| Crystal | Functional | Remark | Result |
|---|---|---|---|
| amorphous 41.6Al2O3-54TiO2-4.4La2O3 (mol%) | ML-r²SCAN+rVV10 | a learned potential made the glass | ΔE_form -3.30 eV per atom |
| film of titanium (0001) on lanthanum disilicate (011) | ML-r²SCAN+rVV10 | this method failed a lab check | W_sep 1.44 J m⁻² |